| Crystal | Space group | Case | Method | Migration barrier [eV] |
|---|---|---|---|---|
| Sn13Os4 | #12 | Sn vacancy hopping, path: the easiest | ML-r2SCAN on a learned potential's paths | 0.94 |
| AlY10Si9 | #59 | Y vacancy hopping, path: the easiest | ML-r2SCAN on a learned potential's paths | 1.48 |
| NiCa2Cl2O10 | #205 | Ca vacancy hopping, ion charge: 2, path: the easiest | ML-HSE06 on a learned potential's paths | 1.52 |
| Ag2CdSiO4 | Pmn21 | Ag migration by the interstitial mechanism, charge: 1, path: the easiest | ML-r2SCAN on a learned potential's paths | 0.02 |